Machine-learning estimates, not calculations

* hafnium zirconate (#7), diffusion of interstitial Ca, ordered ferroelectric, charge state +2: estimated r²SCAN migration barrier 2.17 eV
* tungsten(IV) sulfide (#194), diffusion of interstitial Br, bulk 2H, charge state -1: surrogate r²SCAN migration barrier 1.02 eV
* gallium mononitride (#186), diffusion of interstitial O, wurtzite, charge state -2: ML-HSE06 migration barrier 1.68 eV
* tin(IV) oxide (#136), diffusion of interstitial Zr, rutile, charge state +2: ML-estimated HSE06 migration barrier 1.4 eV
* elemental silicon (#227), diffusion of the Pt_Si-V_Si complex, diamond-cubic, charge state +2: ML-HSE06 migration barrier 1.68 eV
* SiC (P63mc), vanadium migration by the vacancy mechanism, 4H, on C's site, paired with a vacancy of C, charge +1: ML-predicted r²SCAN migration barrier 5.22 eV
* zirconium(IV) silicate (#141), diffusion of interstitial As, zircon-type, charge state +3: estimated r²SCAN migration barrier 1.3 eV
* gallium monophosphide (#216), diffusion of interstitial Na, zinc-blende, charge state +1: ML-predicted r²SCAN migration barrier 1.02 eV
* InGaZnO4 (P2/m), Y migration by the interstitial mechanism, ordered crystalline, charge +3: ML-predicted HSE06 migration barrier 1.49 eV
* carbon (#227), diffusion of the Hf_C-V_C complex, diamond-cubic, charge state -1: estimated r²SCAN migration barrier 8.74 eV
* cobalt disilicide (#225), diffusion of the Ga_Si-V_Si complex, fluorite-type: estimated r²SCAN migration barrier 1.94 eV
* hafnium dioxide (#29), diffusion of the Fe_Hf-V_Hf complex, polar orthorhombic, charge state -4: ML-r²SCAN migration barrier 2.47 eV